Estimated by a model fitted to DFT

Formula, Space group, System, Functional, Remark, Result
corundum (Al2O3), -, P_Al substitutional defect and an extra O atom between lattice sites on neighbouring sites, surrogate HSE06, -, reaction energy gain for P_Al(+2) + O_i(+1) → P_Al–O_i(+3) -0.62 eV
alpha-quartz GeO2, -, substitutional iron on the germanium sublattice next to a Mn_Ge substitution, ML-HSE06, -, neutral-state association energy 0.53 eV
ferroelectric orthorhombic HfO2, -, Li_Hf-N_i complex, ML-HSE06, -, "energy lowering upon pairing, Li_Hf(-3) + N_i(-1) → Li_Hf–N_i(-4) -0.2 eV"
diamond, -, Ti occupying one C site adjacent to Ge at a site normally held by C, ML-estimated HSE06, -, binding energy with pair and constituents neutral -1.75 eV
cuprite Cu2O, -, interstitial N atom with charge -1, ML-predicted r2SCAN, -, energy barrier for diffusion (excluding formation) 1.02 eV
rutile (TiO2), -, Nb_Ti substitutional defect directly beside In at a site normally held by Ti, surrogate HSE06, -, defect-pair binding energy for In_Ti(+1) + Nb_Ti(+1) → In_Ti–Nb_Ti(+2) 0.02 eV
hexagonal BN, -, "complex of an extra, interstitial cobalt atom and a copper interstitial", estimated HSE06, shallow levels aren't counted, thermodynamic charge transition level (+2/+1) from the valence band 2.69 eV
"Hf0.5Zr0.5O2 in hafnia's polar orthorhombic form, with Hf and Zr in alternate (001) planes", -, single Re atom replacing Zr in the first coordination shell of Se substituting for O, ML-HSE06, -, E_B (neutral) 0.67 eV
InGaZnO4, P2/m, "one Br atom in place of a host O atom in the first coordination shell of substitutional Zn on the Ga site, an ordered alloy", ML-estimated HSE06, shallow levels aren't counted, +4/+3 thermodynamic level (from VBM) 0.05 eV
fluorite CaF2, -, Hf on the Ca site beside Cd at a Ca site, ML-predicted HSE06, shallow levels aren't counted, location of ε(0/-1) above the valence band edge 8.71 eV
orthorhombic Si2N2O, -, As substituting for Si adjacent to an interstitial Ni atom, ML-estimated HSE06, shallow levels aren't counted, depth of the -1/-3 level below the CBM 0.46 eV
silicon, -, interstitial Mn next to interstitial O, ML-estimated HSE06, -, binding energy (positive if they attract) (Mn_i(+1) + O_i(0) → Mn_i–O_i(+1)) 0.83 eV